Ga2CaSe2S2 [R-3m, No. 166], T = 300 K by ML-r²SCAN+rVV10 => lattice thermal conductivity in 100 nm grains 5.9 W/(m K)
Mg4TeO7 [F-43m, No. 216], T = 300 K by ML-DFT-r2SCAN => lattice thermal conductivity in 100 nm grains 10.4 W/(m K)
SmKTe2 [R-3m, No. 166], T = 300 K by ML-r²SCAN+rVV10 => lattice thermal conductivity in 100 nm grains 2.31 W/(m K)
La3NO3 [Pnma, No. 62], T = 300 K by ML-DFT-r2SCAN => lattice thermal conductivity in 100 nm grains 2.37 W/(m K)
Rh2LuLa3O9 [C2/c, No. 15], T = 300 K by ML-DFT-r2SCAN => lattice thermal conductivity in 100 nm grains 2.35 W/(m K)
SnS7I2O26 [P63], at 300 K by ML-r²SCAN+rVV10 => lattice thermal conductivity in 100 nm grains 0.80 W/(m K)
Sr6TeO2S3 [R-3m], at 300 K by ML-r²SCAN+rVV10 => lattice thermal conductivity in 100 nm grains 2.20 W/(m K)
MoBaO4 [P-4, No. 81], T = 300 K by ML-DFT-r2SCAN => lattice thermal conductivity in 100 nm grains 1.42 W/(m K)